Task: estimate the ML-r2SCAN result for monoclinic In₂Ga [P2/m].
Answer: imaginary dielectric function ε2 (interband only) at 3 eV 6.58

Q: What does ML-r2SCAN give for tetragonal VCoIrGa [I-4m2]?
A: The imaginary dielectric function ε2 (interband only) at 3 eV is 26.7.

Q: What does ML-r2SCAN give for Sc2AgAu4Si3 [P-42m]?
A: The imaginary dielectric function ε2 (interband only) at 3 eV is 14.8.

Task: estimate the ML-r2SCAN result for tetragonal Ca₂Cu₅AlB₂ [P4/mbm].
Answer: imaginary dielectric function ε2 (interband only) at 3 eV 8.9

Task: estimate the ML-r2SCAN result for tetragonal ordered CuGe₀.₅Si₀.₅As₂ [I-4].
Answer: imaginary dielectric function ε2 (interband only) at 3 eV 9.2

Task: estimate the ML-r2SCAN result for tetragonal Mg₂₆Mn₆Al₃Co₂Ir₃ [I4/mmm].
Answer: imaginary dielectric function ε2 (interband only) at 3 eV 12.0

Q: What does ML-r2SCAN give for orthorhombic SrSnPd₂C [Pnma]?
A: The imaginary dielectric function ε2 (interband only) at 3 eV is 7.39.

Task: estimate the ML-r2SCAN result for rhombohedral CaScSi₂ [R3m].
Answer: imaginary dielectric function ε2 (interband only) at 3 eV 12.2

Task: estimate the ML-r2SCAN result for La2Ir4Rh3Sn [P-4m2].
Answer: imaginary dielectric function ε2 (interband only) at 3 eV 15.7

Q: What does ML-r2SCAN give for PdPtZn3Mg2 [P63/mmc]?
A: The imaginary dielectric function ε2 (interband only) at 3 eV is 7.9.

Task: estimate the ML-r2SCAN result for tetragonal CrCo₂AlC [P4/mmm].
Answer: imaginary dielectric function ε2 (interband only) at 3 eV 11.0

Q: What does ML-r2SCAN give for tetragonal Zr₃Zn₃Fe₆CN [P4/mmm]?
A: The imaginary dielectric function ε2 (interband only) at 3 eV is 14.5.

Task: estimate the ML-r2SCAN result for MgZrNiBi [F-43m].
Answer: imaginary dielectric function ε2 (interband only) at 3 eV 20.9

Task: estimate the ML-r2SCAN result for monoclinic Ni₃Rh₂Pt₄ [C2/m].
Answer: imaginary dielectric function ε2 (interband only) at 3 eV 13.3

Q: What does ML-r2SCAN give for Y3PtAgAuIn3 [P-6]?
A: The imaginary dielectric function ε2 (interband only) at 3 eV is 13.8.

Q: What does ML-r2SCAN give for hexagonal ordered CaBiAs₀.₅P₀.₅ [P-6m2]?
A: The imaginary dielectric function ε2 (interband only) at 3 eV is 12.4.

Q: What does ML-r2SCAN give for tetragonal ScSn₆Pt₄Rh₄ [P-4m2]?
A: The imaginary dielectric function ε2 (interband only) at 3 eV is 13.5.

Q: What does ML-r2SCAN give for rhombohedral Be₂CrAuC [R-3m]?
A: The imaginary dielectric function ε2 (interband only) at 3 eV is 11.5.

Q: What does ML-r2SCAN give for Ca4Ge2N [I4/mmm]?
A: The imaginary dielectric function ε2 (interband only) at 3 eV is 8.6.

Task: estimate the ML-r2SCAN+rVV10 result for ZnRuS2 [P-4m2].
Answer: imaginary dielectric function ε2 (interband only) at 3 eV 8.9

Q: What does ML-r2SCAN give for hexagonal MgAg₂Cu₆ [P6/mmm]?
A: The imaginary dielectric function ε2 (interband only) at 3 eV is 6.75.

Q: What does ML-r2SCAN give for orthorhombic Rh₄SnSb [Cmcm]?
A: The imaginary dielectric function ε2 (interband only) at 3 eV is 13.2.

Task: estimate the ML-r2SCAN result for Li6ZrNbAl9Cu3 [I4/mmm].
Answer: imaginary dielectric function ε2 (interband only) at 3 eV 17.2

Q: What does ML-r2SCAN give for monoclinic Rh₂Al₈Ru [C2/m]?
A: The imaginary dielectric function ε2 (interband only) at 3 eV is 17.5.